# Neural-network predictions for known or invented materials (not calculations)

ML-r²SCAN run on monoclinic LiSn2P3(010) surface in Cc finished: valence band maximum below the vacuum level = 5.39 eV
ML-r²SCAN+rVV10 with HSE06 band edges run on cubic NiMnSb(100) contact on cubic NaCl(100) (remark: this method failed a lab check) finished: Schottky barrier height for electrons = 1.90 eV
ML-r²SCAN+rVV10 with HSE06 band edges run on ML arsenene/Au(111) (remark: this method failed a lab check) finished: Schottky barrier height for electrons = 0.71 eV
ML-r²SCAN run on Ba3Ni/a-HfO2 (remark: a learned potential made the glass) finished: unrelaxed work of adhesion = 2.34 J m⁻²
ML-r²SCAN+rVV10 run on glassy ZrSrZnSiON (19 at.% Zr, 14 at.% Sr, 7.7 at.% Zn, 4.5 at.% Si, 27.4 at.% O and 27.4 at.% N) (remark: a learned potential made the glass) finished: mass per unit volume = 4.86 g/cc
ML-r²SCAN+rVV10 run on amorphous Hf75Ba14Mg11 oxide (remark: a learned potential made the glass) finished: tensile modulus = 118 GPa
ML-r²SCAN with HSE06's shift run on amorphous Ba54Hf46 oxide (remark: a learned potential made the glass; this method failed a lab check) finished: predicted optical band gap E_g from the Tauc plot = 5.00 eV
ML-r²SCAN+rVV10 run on Rh(001) on Ta2B(101) (CuAl2 structure) (remark: this method failed a lab check) finished: work of separation W_sep = 5.76 J m⁻²
ML-r²SCAN+U run on RbUI6 in R-3 finished: average electron effective mass = 5.4 m_0
ML-r²SCAN run on crystalline WScN2/a-ZrO2, with 2 O/nm² at the interface (remark: a learned potential made the glass) finished: unrelaxed work of adhesion = 4.15 J m⁻²
ML-r²SCAN run on monoclinic TlBiP2Se6 in P2_1 finished: formation energy from the elements = -0.29 eV atom⁻¹
ML-r²SCAN with hybrid band edges run on a-Lu2O3/GaAs gate stack (remark: a learned potential made the glass; this method failed a lab check) finished: CBO (Lu2O3 relative to GaAs) = 1.81 eV
ML-HSE run on cubic ZnAl2O4 in Fd-3m, Fe substituting for Al (Fe_Al) (remark: further charges may be stable) finished: acceptor ionization energy (0/−) = 4.20 eV
ML-r²SCAN run on orthorhombic Ba2GaAsTe5 in Pnma (remark: without LO-TO splitting) finished: highest-frequency Γ mode without LO–TO splitting = 238 cm-1
ML-r²SCAN+rVV10 with HSE06 band edges run on L12 NbRh3(111) contact on tetragonal BaSrTi2O6(100) [perovskite (110)], lattice match 3 (remark: this method failed a lab check) finished: Schottky barrier height for electrons = 0.16 eV
ML-r²SCAN+rVV10 run on cubic Eu6Np2CF in Fm-3m finished: unscreened plasma frequency = 1.39 eV
ML-r²SCAN+rVV10 run on cubic Ca(111)/tetragonal CuGaS2(110) stack (remark: this method failed a lab check) finished: work of separation W_sep = 2.08 J m⁻²
ML-r²SCAN+rVV10 run on P21/m TiS3(001) on P63mc CdSe(11-20) (remark: this method failed a lab check) finished: work of separation W_sep = 0.26 J m⁻²
ML-r²SCAN+rVV10 run on monolayer GeS on NiSi2(111) finished: rigid work of separation = 1.08 J m⁻²
ML-r²SCAN0 run on monoclinic Ce9Hf2ReO24 in C2/c finished: formation energy from the elements = -3.64 eV atom⁻¹
ML-r²SCAN run on CsVO2(BrO3)2 in Pbca finished: formation energy from the elements = -0.88 eV atom⁻¹
ML-r²SCAN+rVV10 with HSE06 band edges run on orthorhombic GeS2 in Fdd2, Pt substituting for Ge (Pt_Ge) (remark: further charges may be stable) finished: transition level ε(+/0) measured from the VBM = 0.88 eV
ML-r²SCAN run on tetragonal Zn2HfF8 in I-4m2 finished: predicted energy band gap = 5.74 eV
ML-r²SCAN and r²SCAN+rVV10 run on trigonal MgGa3Te4 in P-3m1 finished: ε_s = 10.8